{"formula": "AgBeAs", "sg": "No. 194", "xc": "ML-r2SCAN", "bulk modulus [GPa]": 86}